Estimates, from a fitted model

# ML-estimated Debye θ [kelvins]; ML-estimated volume per atom [Å³]; ML-estimated rigidity modulus [gigapascals]; ML-estimated bulk modulus [GPa]
C₂CeMo = 416 13.71 92 170
Fe₃Ti = 457 12.39 75 160
Bi₂Mg₂Ni = 196 23.2 22.3 50
SrS8Cu6 = 292 18.12 25.0 76
MnGe₀.₉Si₀.₁ = 451 13.88 72 120
Ce₂Li₉Mn₃Sb₇ = 257 22.1 27.5 40
Bi₂GdHf₃ = 187 24.5 41.2 90
BiCaPd = 197 23.9 26.7 68
H₁.₆Mg₀.₄ = 619 8.85 22.5 26
Co0.85Pd0.15 [P63/mmc] = 416 11.68 76 190
P₅Tm = 376 19.68 41.3 68
SrY2NiO5 = 420 13.00 75 140
CuPd7 [Fm-3m] = 288 14.45 51 180
Cd₃CuEr₅ = 207 24.9 30.4 61
AgBaGe₃ = 279 22.7 34.0 62
TiSbRh = 332 18.61 58 140